formula, symmetry, case, theory, remark, midgap formation energy [eV]
CdAs2, I4122, "C on As's site, in the growth that favours it most", ML-r2SCAN+rVV10 with HSE06 band edges, further charges may be stable, 3.27